{"formula": "orthorhombic Sn2PtO6(101) slab", "sg": "Pnnm", "xc": "ML-RPBE", "adsorption energy of H by RPBE [eV]": -1.16}
{"formula": "orthorhombic Cr5B4(010) slab", "sg": "Pnma", "xc": "ML-RPBE", "adsorption energy of H by RPBE [eV]": -0.76}
{"formula": "orthorhombic NiPdSi2(100) slab", "sg": "Pmc2_1", "xc": "an ML model of the study of adsorption in HSE06 (starting from r²SCAN's structures)", "adsorption energy of H by HSE06 [eV]": -0.63}
{"formula": "tetragonal Al5Cu5Si3Ru4(111) slab", "sg": "P4/mmm", "xc": "ML-BEEF-vdW, on RPBE's structures", "adsorption energy of CO by BEEF-vdW [eV]": -1.57}
{"formula": "tetragonal FeCuSb(001) slab", "sg": "P4/nmm", "xc": "an ML model of the study of adsorption in HSE06 (starting from r²SCAN+rVV10's structures)", "adsorption energy of CO by HSE06 [eV]": -0.68}
{"formula": "tetragonal FeO2 (iron dioxide)", "sg": "I4_1/amd", "case": "(301) slab", "xc": "ML-RPBE", "adsorption energy of OH by RPBE [eV]": 1.42}
{"formula": "Nd2Mo2C3", "sg": "C2/m", "case": "(100) surface", "xc": "an ML model of the study of adsorption in HSE06+D4 (starting from r²SCAN's structures)", "adsorption energy of H by HSE06+D4 [eV]": -1.41}
{"formula": "monoclinic CuZn13(001) slab", "sg": "C2/m", "xc": "ML-RPBE", "adsorption energy of O by RPBE [eV]": 0.67}
{"formula": "orthorhombic Sr4Cu3Zn(001) slab", "sg": "Pmm2", "xc": "ML-RPBE", "adsorption energy of H by RPBE [eV]": -0.35}
{"formula": "rhombohedral Y2Rh3Sn(0001) slab", "sg": "R-3m", "xc": "an ML model of the study of adsorption in HSE06 (starting from r²SCAN's structures)", "adsorption energy of CO by HSE06 [eV]": -2.62}
{"formula": "ThNiH3", "sg": "R-3c", "case": "(10-14) surface", "xc": "ML-RPBE", "adsorption energy of H by RPBE [eV]": -0.38}
{"formula": "orthorhombic CoNi(111) slab", "sg": "Cmmm", "xc": "ML-BEEF-vdW, on RPBE's structures", "adsorption energy of O by BEEF-vdW [eV]": -0.07}
{"formula": "tetragonal Co2Ni(110) slab", "sg": "I4/mmm", "xc": "ML-RPBE", "adsorption energy of OH by RPBE [eV]": -0.09}
{"formula": "orthorhombic Si18Ni10B12As5Ru10(132) slab", "sg": "Cmmm", "xc": "ML-RPBE", "adsorption energy of O by RPBE [eV]": -0.49}
{"formula": "Pt4Zn5", "sg": "I4/mmm", "case": "(001) surface", "xc": "an ML model of the study of adsorption in HSE06 (starting from r²SCAN's structures)", "adsorption energy of O by HSE06 [eV]": 1.31}
{"formula": "tetragonal Mg4Sc4Fe3Co2Pt3(001) slab", "sg": "I4/mmm", "xc": "ML-RPBE", "adsorption energy of S by RPBE [eV]": -1.84}
{"formula": "monoclinic Au4Ge3As5(100) slab", "sg": "Pc", "xc": "ML-r²SCAN", "adsorption energy of H by r2SCAN [eV]": -0.29}
{"formula": "monoclinic TiSnS4(20-1) slab", "sg": "C2/m", "xc": "an ML model of the study of adsorption in HSE06 (starting from r²SCAN's structures)", "adsorption energy of CH3 by HSE06 [eV]": 0.70}
{"formula": "monoclinic ScWAs3(010) slab", "sg": "C2/m", "xc": "ML-r²SCAN", "adsorption energy of O by r2SCAN [eV]": -1.09}
{"formula": "tetragonal CrTaC2(110) slab", "sg": "P4/mmm", "xc": "ML-RPBE", "adsorption energy of O by RPBE [eV]": 0.09}
{"formula": "hexagonal TaGe2 (tantalum digermanide)", "sg": "P6_222", "case": "(11-21) slab", "xc": "ML-RPBE", "adsorption energy of N by RPBE [eV]": -0.63}
{"formula": "orthorhombic TaMoRhPt(112) slab", "sg": "Pmmm", "xc": "ML-r²SCAN", "adsorption energy of NH3 by r2SCAN [eV]": -1.24}
{"formula": "orthorhombic Y2Mg3Au9(100) slab", "sg": "C222", "xc": "ML-RPBE", "adsorption energy of H by RPBE [eV]": 0.00}
{"formula": "hexagonal PtZn(10-10) slab", "sg": "P6_3/mmc", "xc": "ML-RPBE", "adsorption energy of H by RPBE [eV]": -0.23}
{"formula": "BiO", "sg": "Pmmn", "case": "(031) surface", "xc": "ML-RPBE", "adsorption energy of N by RPBE [eV]": 1.46}
{"formula": "Li8Cu7In3", "sg": "Cmmm", "case": "(331) surface", "xc": "an ML model of the study of adsorption in HSE06 (starting from r²SCAN's structures)", "adsorption energy of S by HSE06 [eV]": -2.22}
{"formula": "trigonal HfTi12Nb2N15(01-12) slab", "sg": "P3_221", "xc": "ML-RPBE", "adsorption energy of C by RPBE [eV]": 2.89}
{"formula": "SmPtSb", "sg": "P63/mmc", "case": "(10-14) surface", "xc": "an ML model of the study of adsorption in HSE06 (starting from r²SCAN's structures)", "adsorption energy of H by HSE06 [eV]": -0.82}
{"formula": "cubic NaIn4PbSb3(110) slab", "sg": "P-43m", "xc": "an ML model of the study of adsorption in HSE06+D4 (starting from r²SCAN+rVV10's structures)", "adsorption energy of C by HSE06+D4 [eV]": 4.42}
{"formula": "tetragonal Mg3Cd5SbN(110) slab", "sg": "P4mm", "xc": "an ML model of the study of adsorption in HSE06+D4 (starting from r²SCAN's structures)", "adsorption energy of H by HSE06+D4 [eV]": -0.43}
{"formula": "ScHfNi2", "sg": "Fm-3m", "case": "(100) surface", "xc": "ML-r²SCAN", "adsorption energy of H by r2SCAN [eV]": -0.92}
{"formula": "tetragonal Ca2GaNbN4(102) slab", "sg": "I-4", "xc": "ML-r²SCAN", "adsorption energy of C by r2SCAN [eV]": 2.89}